A fitted model's guesses for materials that may not exist (not first-principles results):

Q: What does ML-r2SCAN+rVV10 give for TlAgHg2S4 in Pmn2_1, orthorhombic?
A: The shear modulus G is 12.5 GPa.

Q: What does ML-r2SCAN+rVV10 give for Hg4BiF in Cmcm, orthorhombic?
A: The ΔHf is -0.41 eV/atom.